crystal  symmetry  method  remark  minimum lattice thermal conductivity [W/(m K)]
Ti₄VN₄  I4/m  ML-r2SCAN  probably metallic, and in good metals electrons carry most of the heat  2.37
La2Rh4Si3As  P-4m2  ML-r2SCAN  probably metallic, and in good metals electrons carry most of the heat  0.91
BaScPd₂Si₂  P4/mnc  ML-r2SCAN  probably metallic, and in good metals electrons carry most of the heat  0.679
La₈Rh₅Zr  I-4  ML-r2SCAN  probably metallic, and in good metals electrons carry most of the heat  0.368
IrAg₂In  Fm-3m  ML-r2SCAN  probably metallic, and in good metals electrons carry most of the heat  0.610
Pd4Ir2Au3  P-3  ML-r2SCAN  probably metallic, and in good metals electrons carry most of the heat  0.664
Mg₂MnGe₂PtO₈  P2₁/c  ML-r2SCAN+U  -  1.31
Ta₅Ti₅Mn₄P₆  P-3c1  ML-r2SCAN  probably metallic, and in good metals electrons carry most of the heat  1.23
WAu₂B₄  Immm  ML-r2SCAN  probably metallic, and in good metals electrons carry most of the heat  1.17
ordered Cu₂Ga₀.₅Al₀.₅  C2/m  ML-r2SCAN  probably metallic, and in good metals electrons carry most of the heat  1.02
Ti4Co8Sn3Si  I4/mmm  ML-r2SCAN  probably metallic, and in good metals electrons carry most of the heat  1.29
Pd₅Zn₂In  Pm  ML-r2SCAN  probably metallic, and in good metals electrons carry most of the heat  0.809
Nd₃SbO₇  Cmcm  ML-r2SCAN  -  1.23
Nb₄CoP  P4/mcc  ML-r2SCAN  probably metallic, and in good metals electrons carry most of the heat  1.24
Sr₆Pd₁₂PtRh₃  Cm  ML-r2SCAN  probably metallic, and in good metals electrons carry most of the heat  0.624
Rb₂SiF₆  Fm-3m  ML-r2SCAN  -  0.542